Estimates, from a fitted model

For each compound: ML-estimated static dielectric constant ε_s; ML-estimated formation enthalpy per atom [eV/at.]
Er0.97Ca0.03CoO3 | 16.8 -2.66
La0.1Gd0.9Ba2Ho0.016NbO6.032 | 43.4 -3.37
Ca1 Co1 O4 Rh1 | 12.7 -1.81
Bi0.1Nd0.9VO4 | 14.0 -3.03
Co5 Nb4 S15 | 19.1 -0.85
Ag3InS3 | 13.8 -0.36
SrAl0.16Ni0.92Mn0.2Ge1.72O6 | 10.1 -2.22
Ag3 K1 O4 Sn1 | 9.8 -1.00